A fitted model's guesses for materials that may not exist (not first-principles results).

We ran ML-DFT (r2SCAN) on MgHfIrAl [F-43m, no. 216] and found that its minimum lattice thermal conductivity is 0.87 W/(m K). We ran ML-DFT (r2SCAN) on BaIn2N [Cmmm] (remark: probably metallic, and in good metals electrons carry most of the heat) and found that its minimum lattice thermal conductivity is 0.501 W/(m K). When PuFeAl2 [Cmcm] is calculated with ML-DFT (r2SCAN) (remark: probably metallic, and in good metals electrons carry most of the heat), the minimum lattice thermal conductivity is 0.740 W/(m K). When Zr6MnP2 [P-62m, no. 189] is calculated with ML-DFT (r2SCAN) (remark: probably metallic, and in good metals electrons carry most of the heat), the minimum lattice thermal conductivity is 0.93 W/(m K).